- V<sub>2</sub>ZnO<sub>6</sub> (space group Pmn2<sub>1</sub>): ML-r2SCAN+U K<sub>0</sub> 110 GPa
- I4/mcm CuAl2(110) on Pn-3m SiC2N4(100), fit 2: ML-r2SCAN+rVV10 with HSE06 band edges (remark: this method failed a lab check) Schottky barrier to the conduction band 2.89 eV
- TaFe<sub>2</sub> (space group P-3m1), (11-20) face: ML-r²SCAN surface energy per unit area 2.77 J m⁻²
- Fm-3m Na2Te(111) on P42/mnm MgF2(110): ML-r2SCAN+rVV10 with HSE06 band edges valence band offset ΔE<sub>v</sub> (positive if lower in MgF<sub>2</sub>) 6.20 eV